AlCr2Sn (P4/nmm); ML-r²SCAN; heat of formation: 0.04 eV atom⁻¹
GaPtTe2 (R3m); ML-r2SCAN+rVV10; heat of formation: -0.37 eV atom⁻¹
UCuSb2 (P4/nmm); ML-r²SCAN; heat of formation: -0.46 eV atom⁻¹
La2AlRh3Se9 (Fmm2); ML-r2SCAN+rVV10; heat of formation: -1.15 eV atom⁻¹
LaPd2SiP (I4mm); ML-r²SCAN; heat of formation: -1.07 eV atom⁻¹
Ti2Au5As2 (Cmcm); ML-r2SCAN+rVV10; heat of formation: -0.36 eV atom⁻¹
CsCaScF6 (C2/c); ML-r²SCAN; heat of formation: -3.90 eV atom⁻¹
Ca5Sc5Ni10As6N4 (R3m); ML-r²SCAN; heat of formation: -1.03 eV atom⁻¹
Th3B2C3 (Cmmm); ML-r2SCAN+rVV10; heat of formation: -0.52 eV atom⁻¹
Nd4ScC (C2/c); ML-r²SCAN; heat of formation: -0.08 eV atom⁻¹
TaSb3Se8 (P-6m2); ML-r2SCAN+rVV10; heat of formation: -0.38 eV atom⁻¹
Y4Rh3Ag (P4/mmm); ML-r2SCAN+rVV10; heat of formation: -0.73 eV atom⁻¹